formula; symmetry; case; method; remark; result
cubic Rb₂TeCl₆ (110)/monoclinic ScNbO₄ (010) interface; -; -; ML-r²SCAN+rVV10 with HSE06 band edges; -; ΔE_v (Rb₂TeCl₆ relative to ScNbO₄) 0.55 eV
AlAu₃V₁₂; Pmmm, no. 47; -; ML-DFT (r2SCAN); -; elastic shear modulus 80 GPa
GaCuIn₄; C2/m, no. 12; -; ML-DFT (r2SCAN); -; Drude plasma energy ħΩ_p 7.44 eV
PtNiHf; P4/nmm, no. 129; (100)-oriented surface; ML-DFT (r2SCAN); -; electron work function 4.10 eV
glassy silicon aluminum oxynitride (Si₀.₆₄Al₀.₃₆O₀.₂₇₄N₁.₀₃₁); -; -; ML-r²SCAN with HSE06's shift; "a learned potential made the glass; this method failed a lab check"; predicted Tauc band gap 4.69 eV
NiCa₄Sb; Cmce, no. 64; -; ML-DFT (r2SCAN); -; bulk modulus B_0 32.7 GPa
AgTaO₃/YLuO₃ on PbHfO₃(001); -; -; an ML model of a dielectric-dependent hybrid with spin–orbit coupling; this method failed a lab check; ΔE_c (YLuO₃ relative to AgTaO₃) 2.89 eV
cubic CdTe (111)A/tetragonal GeO₂ (110) interface, fit 4; -; -; ML-r²SCAN+rVV10 with HSE06 band edges; -; ΔE_v (CdTe relative to GeO₂) 3.17 eV
VSbTe₄; C2/m, no. 12; -; ML-DFT (r2SCAN); -; predicted band gap 0.00 eV
cubic YZn (110) on tetragonal Ga₂AsP (112) [zincblende (110)]; -; -; ML-r²SCAN+rVV10; this method failed a lab check; ideal work of separation 2.21 J/m²
Si; P63/mmc; P on Si's site; ML-r²SCAN with HSE06 band edges; further charges may be stable; (+/0) level relative to the valence band maximum 0.90 eV
AlP/InAs on GaAs(001); -; -; ML-HSE06 with spin–orbit coupling; this method failed a lab check; ΔE_c (InAs relative to AlP) -0.34 eV
a-Co₀.₆₉Al₀.₂₇B₀.₀₄; -; -; ML-DFT (r2SCAN); "a learned potential made the glass; the modulus is about 15% above a fully relaxed glass's"; elastic modulus 155 GPa
In0.375Ga0.625P/Al0.75Ga0.25P on GaP(110); -; -; ML-HSE06 with spin–orbit coupling; this method failed a lab check; ΔE_v (In₀.₃₇₅Ga₀.₆₂₅P relative to Al₀.₇₅Ga₀.₂₅P) 0.67 eV
Ba₂O₅S; C2/m, no. 12; -; ML-hybrid DFT (HSE06); -; high-frequency dielectric constant ε_∞ 2.67
Sr23GeNb4O32; Cm; -; ML-DFT (r2SCAN); -; effective hole mass 5.5 m₀
glassy phosphorus boron oxynitride (P₀.₈₆B₀.₁₄O₁.₅₇₃N₀.₅₂₄); -; -; ML-r²SCAN+rVV10; a learned potential made the glass; formation energy -1.96 eV/atom
strontium selenite; P2₁/m, no. 11; Tm_Sr center, growth conditions giving the lowest defect formation energy; ML-r²SCAN with HSE06 band edges; further charges may be stable; defect formation energy at mid-gap 1.10 eV
LaMnMgO₄; C222₁, no. 20; -; ML-r²SCAN+U; -; electron band mass 1.54 m₀
CaZr₀.₇₅Hf₀.₂₅O₃/AgTaO₃ on CaSnO₃(001); -; -; an ML model of a dielectric-dependent hybrid with spin–orbit coupling; this method failed a lab check; ΔE_c (AgTaO₃ relative to CaZr₀.₇₅Hf₀.₂₅O₃) -1.99 eV
bismuth metasilicate; Pnma, no. 62; Oᵢ center, growth conditions giving the lowest defect formation energy; ML-r²SCAN with HSE06 band edges; further charges may be stable; defect formation energy at mid-gap 1.39 eV
In₃Ir₂; P-3m1, no. 164; interchange of one In atom and one Ir atom, charge: 0; ML-DFT (r2SCAN); -; formation energy of a close antisite pair 2.01 eV
PdBi₂/1L ZrNCl contact; -; -; ML-r²SCAN+rVV10 with HSE06 band edges; this method failed a lab check; Schottky barrier height for electrons 0.14 eV
SrHf₀.₅Ti₀.₅O₃/K₀.₅Ag₀.₅SbO₃ on GdScO₃(001); -; -; an ML model of a dielectric-dependent hybrid with spin–orbit coupling; this method failed a lab check; ΔE_c (K₀.₅Ag₀.₅SbO₃ relative to SrHf₀.₅Ti₀.₅O₃) -2.95 eV
Sc₆InLa₁₇O₃₆; P1, no. 1; -; ML-hybrid DFT (HSE06); -; predicted band gap 5.34 eV
Zr2Ni2Zn; P4/mbm; -; ML-DFT (r2SCAN); -; elastic shear modulus 51 GPa
amorphous P16Sb8Se66Te10; -; -; ML-r²SCAN+D3; a learned potential made the glass; predicted bandgap energy with band tails omitted 1.27 eV
iridium; Fm-3m, no. 225; dilute Zn dopant; ML-DFT (r2SCAN); -; solution enthalpy referenced to the pure solute element -0.20 eV
Cr₂ThO₈; P-3m1, no. 164; -; ML-DFT (r2SCAN); -; elastic shear modulus 13.9 GPa
LaZr3Sc12Zn2; P-1; -; ML-DFT (r2SCAN); -; resistivity ρ at 300 K 205 uOhm cm
Zn₁₅SrS₁₆; Pc, no. 7; Ca_Sr center; ML-hybrid DFT (HSE06); further charges may be stable; (+/0) level relative to the valence band maximum 0.01 eV
SnNi₂Er₂; Immm, no. 71; (112)-oriented surface; ML-RPBE; -; RPBE ΔE_ads(*N) -0.57 eV